Ti2NiOsSn2 (I-42d) by ML-r²SCAN with spin–orbit coupling -> conduction spin splitting 0.1 meV
K2ZrTe3O12 (R-3m) by ML-r²SCAN with spin–orbit coupling -> conduction spin splitting 0.0 meV
Rb5La4Si4O16F (I-4) by ML-r²SCAN with spin–orbit coupling -> conduction spin splitting 0.9 meV
TlYGeCl6 (P-31c) by ML-r²SCAN with spin–orbit coupling -> conduction spin splitting 0.0 meV
TlGaSnCl6 (P312) by ML-r²SCAN with spin–orbit coupling -> conduction spin splitting 93.8 meV
KCS (I4/mmm) by ML-r²SCAN with spin–orbit coupling -> conduction spin splitting 0.0 meV
Cs4Na2ScFeF12 (R-3m) by ML-r²SCAN with spin–orbit coupling -> conduction spin splitting 0.0 meV
Sr2Ti7AgBi3Br2O20 (I4mm) by ML-r²SCAN with spin–orbit coupling -> conduction spin splitting 0.0 meV
Rb2Al2As2O (C2/m) by ML-r²SCAN with spin–orbit coupling -> conduction spin splitting 0.0 meV
CsRb2Sr10Pb3Cl29 (C2) by ML-r²SCAN with spin–orbit coupling -> conduction spin splitting 47.4 meV
C18H30F2Tl2P2 (P-1) by ML-r²SCAN with spin–orbit coupling -> conduction spin splitting 0.0 meV
Al8Ag8Po4Se9S3 (C2) by ML-r²SCAN with spin–orbit coupling -> conduction spin splitting 0.0 meV
Ag2CdGeSe3S (Cm) by ML-r²SCAN with spin–orbit coupling -> conduction spin splitting 0.8 meV
KCa2Cl5 (I4/mcm) by ML-r²SCAN with spin–orbit coupling -> conduction spin splitting 0.0 meV
Mg3Nb2O8 (C2/m) by ML-r²SCAN with spin–orbit coupling -> conduction spin splitting 0.0 meV
C14H9F5P2O2 (P21) by ML-r²SCAN with spin–orbit coupling -> conduction spin splitting 0.0 meV
BiPtF5 (P1) by ML-r²SCAN with spin–orbit coupling -> conduction spin splitting 121.1 meV
Cu3H18C2Br3N4 (C2/c) by ML-r²SCAN with spin–orbit coupling -> conduction spin splitting 0.0 meV
NaSrBi (P4/nmm) by ML-r²SCAN with spin–orbit coupling -> conduction spin splitting 0.0 meV
AgB3As2S2 (P-4m2) by ML-r²SCAN with spin–orbit coupling -> conduction spin splitting 0.0 meV
CdYAlTe4 (I-4) by ML-r²SCAN with spin–orbit coupling -> conduction spin splitting 0.1 meV
K4Th2BiP3O13 (R-3c) by ML-r²SCAN with spin–orbit coupling -> conduction spin splitting 0.0 meV
La2H2CBrO5F (P-1) by ML-r²SCAN with spin–orbit coupling -> conduction spin splitting 0.0 meV
ZrSn2Se2O9 (P-1) by ML-r²SCAN with spin–orbit coupling -> conduction spin splitting 0.0 meV